Estimates for ideal, clean interfaces

Task: estimate the ML-predicted r²SCAN+rVV10 result for ZrTe(10-10) deposited on RbGeI3(110) (remark: this method failed a lab check: work of separation).
Answer: work of interfacial separation 0.19 J m-2

Q: What does ML-predicted r²SCAN+rVV10 give for TiRu(110) deposited on BaAg2(011)?
A: The work of interfacial separation is 1.99 J m-2.

Task: estimate the ML-predicted r²SCAN+rVV10 result for AgGaTe2(101) deposited on YPO4(100).
Answer: work of interfacial separation 0.29 J m-2

Q: What does ML-predicted r²SCAN+rVV10 give for ScPtSb(110) deposited on KHgF3(110)?
A: The work of interfacial separation is 2.66 J m-2.

Q: What does ML-predicted r²SCAN+rVV10 give for cubic ZrO2(111) deposited on CaCd2Sb2(0001)?
A: The work of interfacial separation is 0.49 J m-2.

Q: What does ML-predicted r²SCAN+rVV10 give for P-43m Cu3NbSe4(110) on P63/mmc MoS2(0001)?
A: The work of interfacial separation is 0.38 J m-2.

Task: estimate the ML-predicted r²SCAN+rVV10 result for W2B(211) deposited on Ba2SnO4(001) (remark: this method failed a lab check: work of separation).
Answer: work of interfacial separation 1.41 J m-2

Task: estimate the ML-predicted r²SCAN+rVV10 result for P63/mmc NiSb(10-10) on Imma BaAg2(121).
Answer: work of interfacial separation 1.47 J m-2

Task: estimate the ML-predicted r²SCAN+rVV10 result for RuB2(001) deposited on LuPd(100).
Answer: work of interfacial separation 3.82 J m-2

Q: What does ML-predicted r²SCAN+rVV10 give for CaF2(110) deposited on Rb2HgO2(110)?
A: The work of interfacial separation is 0.66 J m-2.

Q: What does ML-predicted r²SCAN+rVV10 give for Li(100) deposited on TaN(10-11) [P-62m]?
A: The work of interfacial separation is 2.18 J m-2.

Task: estimate the ML-predicted r²SCAN+rVV10 result for Ta2C(10-10) deposited on RuO2(100).
Answer: work of interfacial separation 5.96 J m-2

Task: estimate the ML-predicted r²SCAN+rVV10 result for Al(111) bonded to rhenium trioxide-structured ReO3(110) (remark: this method has passed no lab check, and failed one on pairs that react).
Answer: work of separation (WoS) 2.06 J m-2

Q: What does ML-predicted r²SCAN+rVV10 give for W5Si3(110) deposited on FeRh(110)?
A: The work of interfacial separation is 4.28 J m-2.

Task: estimate the ML-predicted r²SCAN+rVV10 result for YRh2(100) deposited on hexagonal GaN(11-20) (remark: this method failed a lab check: work of separation).
Answer: work of interfacial separation 2.49 J m-2

Q: What does ML-predicted r²SCAN+rVV10 give for Fm-3m ZrN(100) on I222 Ag2BaSnSe4(001) (remark: this method failed a lab check: work of separation)?
A: The work of interfacial separation is 1.17 J m-2.

Task: estimate the ML-predicted r²SCAN+rVV10 result for LiPd(0001) deposited on CdCl2(0001) (remark: this method failed a lab check: work of separation).
Answer: work of interfacial separation 1.32 J m-2

Task: estimate the ML-predicted r²SCAN+rVV10 result for P6/mmm CoSn(0001) on Pmmn Cu3Ge(100).
Answer: work of interfacial separation 3.48 J m-2

Q: What does ML-predicted r²SCAN+rVV10 give for Pm-3n W(110) on Pnma Pt2Ge3(201)?
A: The work of interfacial separation is 4.2 J m-2.

Q: What does ML-predicted r²SCAN+rVV10 give for Nb5N6(10-12) deposited on Au(110)?
A: The work of interfacial separation is 1.89 J m-2.

Task: estimate the ML-predicted r²SCAN+rVV10 result for InTe(100) deposited on Mg(0001).
Answer: work of interfacial separation 0.93 J m-2

Task: estimate the ML-predicted r²SCAN+rVV10 result for Cu3Au(111) bonded to ZrO2(110) (polar orthorhombic hafnia type) (remark: this method failed a lab check: a work of adhesion's change between two substrates).
Answer: work of separation (WoS) 1.22 J m-2

Task: estimate the ML-predicted r²SCAN+rVV10 result for I41md NbP(001) on Fm-3m Rh(100).
Answer: work of interfacial separation 5.17 J m-2

Q: What does ML-predicted r²SCAN+rVV10 give for Pa-3 RuS2(100) on Fm-3m CaF2(110)?
A: The work of interfacial separation is 0.46 J m-2.

Q: What does ML-predicted r²SCAN+rVV10 give for TaRu(110) deposited on SnO2(110) (remark: this method failed a lab check: work of separation)?
A: The work of interfacial separation is 3.12 J m-2.

Task: estimate the ML-predicted r²SCAN+rVV10 result for Ni2Ge(101) deposited on BaCu4S3(011) (remark: this method failed a lab check: work of separation).
Answer: work of interfacial separation 1.65 J m-2

Q: What does ML-predicted r²SCAN+rVV10 give for Bi(01-12) deposited on Ga2Se3(010) (remark: this method failed a lab check: work of separation)?
A: The work of interfacial separation is 0.47 J m-2.

Task: estimate the ML-predicted r²SCAN+rVV10 result for Pd20Te7(11-20) deposited on MnGa(001).
Answer: work of interfacial separation 3.41 J m-2

Q: What does ML-predicted r²SCAN+rVV10 give for HoHg(110) deposited on RuAs2(101) (remark: this method failed a lab check: work of separation)?
A: The work of interfacial separation is 2.61 J m-2.

Q: What does ML-predicted r²SCAN+rVV10 give for cubic GeTe(111) deposited on GdVO4(100)?
A: The work of interfacial separation is 0.43 J m-2.

Task: estimate the ML-predicted r²SCAN+rVV10 result for P3112 V6C5(0001) on P-3m1 Sb2Te(0001).
Answer: work of interfacial separation 1.21 J m-2

Task: estimate the ML-predicted r²SCAN+rVV10 result for Ag3Sn(100) deposited on MoC(10-10).
Answer: work of interfacial separation 2.17 J m-2